Estimates from a network trained on simulations for real and hypothetical materials

We ran ML-r²SCAN+rVV10 on In3Sb2PSe3S3O6 in #11 and found that its hole effective mass mp* is 1.89 m0.

We ran ML-r2SCAN meta-GGA on Ca26MnF54 in Fm-3m and found that its hole effective mass mp* is 34 m0.

We ran ML-r2SCAN meta-GGA on Ra6Sr2Sn3Se12O2 in I4/mmm and found that its hole effective mass mp* is 1.41 m0.

When manganese thallium vanadium oxide (MnTl3V2O8) in #2 is calculated with ML-r²SCAN+U, the hole effective mass mp* is 4.1 m0.

When β-BaAlF5 is calculated with ML-r2SCAN meta-GGA, the hole effective mass mp* is 15.6 m0.

When CaHf(PO4)2 in #12 is calculated with ML-r2SCAN meta-GGA, the hole effective mass mp* is 3.3 m0.

When ordered Hg0.5Zn0.5S in #115 is calculated with ML-r2SCAN meta-GGA, the hole effective mass mp* is 0.69 m0.

We ran ML-r²SCAN+rVV10 on AgBe2Cl5 in Cmcm and found that its hole effective mass mp* is 3.3 m0.

When zirconium chromium tungsten oxide (Zr4CrWO14) in #36 is calculated with ML-r²SCAN+rVV10, the hole effective mass mp* is 4.4 m0.

We ran ML-r²SCAN+rVV10 on Na2PdBr6 in P21/c and found that its hole effective mass mp* is 3.14 m0.

We ran ML-r²SCAN+U on strontium manganese molybdenum oxide (Sr2MnMo2O7) in #15 and found that its hole effective mass mp* is 2.81 m0.

When zinc tantalum fluoride (ZnTaF6) in #2 is calculated with ML-r2SCAN meta-GGA, the hole effective mass mp* is 11.8 m0.